β-Al0.75In0.5Ga0.75O3/β-Al1.25In0.5Ga0.25O3 heterojunction, pseudomorphic on β-In2O3(010) by an ML model of a dielectric-dependent hybrid + SOC (remark: this method failed a lab check) => barrier height for electrons going from β-Al0.75In0.5Ga0.75O3 to β-Al1.25In0.5Ga0.25O3 0.34 eV
Ag0.5K0.5NbO3/ScGaO3 heterojunction, pseudomorphic on NdScO3(001) by an ML model of a dielectric-dependent hybrid + SOC (remark: this method failed a lab check) => barrier height for electrons going from K0.5Ag0.5NbO3 to ScGaO3 2.27 eV